| Compound | Symmetry | Method | Result |
|---|---|---|---|
| CeMgAu | P63/mmc | ML-r²SCAN | mean interband ε″ (800–2500 nm) 36.4 |
| Co2Ge3Ru10Pt3 | P-6m2, no. 187 | ML-r²SCAN | reflectance at a wavelength of 450 nm 65.0 % |
| Sr2Cu4Sn3Sb | P-4m2, no. 115 | ML-r²SCAN | spectral extent of optical hyperbolicity 0.000 eV |
| (SiH6N3)(BF4) | R3m, no. 160 | ML-r2SCAN with spin–orbit coupling | spin splitting of the conduction band 0.0 meV |
| Ca2CuAlO4 | P4/mmm, no. 123 | ML-r²SCAN | rate of change of the band gap with pressure 17 meV/GPa |
| Mn8Cu8P3N21 | R-3c, no. 167 | ML-r²SCAN | magnon bandwidth 247 meV |
| Ra2Zr3O8 | P21, no. 4 | ML-r²SCAN | maximum longitudinal piezoelectric strain coefficient 6.0 pC/N |
| scandium pyrogermanate | C2/m, no. 12 | ML-r²SCAN | inverse volume compressibility 154 GPa |